# Output of a DFT surrogate for materials that may not exist

crystal, theory, remark, predicted Tauc band gap [eV]
"melt-quenched amorphous Al2O3–Na2O (67 mol% Al2O3, 33 mol% Na2O)", ML-r2SCAN with HSE06's shift, a learned potential made the glass; this method failed a lab check, 5.02